Estimated by a model fitted to DFT

According to surrogate HSE06, the Ru_Si-K_i complex in 4H-SiC (P63mc) (remark: shallow levels aren't counted) has a transition level above valence band (+1/0) of 1.65 eV. At the estimated HSE06 level, a complex of a missing oxygen atom and a lithium interstitial in monoclinic HfO2 (remark: shallow levels aren't counted) shows a +3/+1 level relative to the VBM of 3.4 eV. According to ML-estimated HSE06, a complex of a K_Si substitution and a Sc_Si substitution in α-quartz SiO2 (remark: shallow levels aren't counted) has a ε(-1/-2) referenced to the valence band edge of 2.71 eV.